Estimates for ideal, clean interfaces

formula & functional & remark & W_sep [J/m^2] \\
\hline
orthorhombic ZrPtGe(101)/orthorhombic AlInN2(010) [wurtzite (10-10)] stack & estimated r2SCAN+rVV10 & this method failed a lab check: work of separation & 2.34 \\
L21 Co2FeAl(110)/cubic SrMg(100) stack & estimated r2SCAN+rVV10 & - & 2.19 \\